Machine-learned estimates follow: all values approximate what the named method would give, and none is a calculation or measurement. Some random noise has been added.

Next is the nearest-neighbour pair of Ru at an interstitial site and an interstitial Ni atom in In2O3 (Ia-3), where surrogate HSE06 puts the pair stabilization energy (energy saved by combining two neutral defects into a neutral complex) at 0.2 eV.
Estimated defect-pair binding energy for the first-neighbour pair formed by one Co atom in place of a host Te atom and an added Li atom on top of the layer in monolayer MoTe2 (remark: all defects neutral) (surrogate HSE06): 1.8 eV.
As for a defect pair in wurtzite GaN with Li at an interstitial site next to H on the N sublattice (remark: all defects neutral), the defect-pair binding energy with surrogate HSE06 comes out at 2.0 eV.
At the surrogate HSE06 level, the binding energy (drop in energy from two distant neutral defects to one neutral pair) for a pair of adjacent defects in polar orthorhombic HfO2 comprising La at a site normally held by Hf and substitutional S on the O site is 0.80 eV.
What does surrogate HSE06 give for the defect-pair binding energy (all species neutral, positive for attraction) of a complex of interstitial S and interstitial Hf at nearest-neighbour separation in monoclinic HfO2? 5.18 eV.
Within the surrogate HSE06 approximation, the binding energy (neutral pair relative to its separate neutral parts, positive if bound) for Zn at an interstitial site and interstitial W side by side in ZnTe (F-43m) takes the value 1.2 eV.
In the surrogate HSE06 description of In0.5Ga0.5As, with In and Ga in alternate (001) planes (the real alloy is mostly random) containing one Ru atom in an interstitial position and a single Cr atom replacing In as nearest neighbours, the neutral-state binding energy is 1.09 eV.
Evaluating the defect-pair binding energy (all species neutral, positive for attraction) for rhombohedral LaAlO3 containing one W atom in place of a host Al atom and an interstitial Mn atom as nearest neighbours with surrogate HSE06 gives about 2.0 eV.
With exchange and correlation described by surrogate HSE06, the pair binding energy (energy of the isolated neutral defects minus that of the neutral pair) for the N_O substitutional defect and the Pt_i defect on neighbouring sites in hexagonal La2O3 is 3.6 eV.
If surrogate HSE06 is used for the 1NN complex of interstitial Cu with the Pd_Si substitutional defect in ZrSiO4 (I41/amd), the resulting pairing energy (isolated neutral defects minus neutral pair, positive if bound) is 5.66 eV.
System: the nearest-neighbour configuration of the Ni-on-Hf substitution and the Au interstitial in polar orthorhombic HfO2; functional: surrogate HSE06; binding energy (neutral pair relative to its separate neutral parts, positive if bound): 3.7 eV.
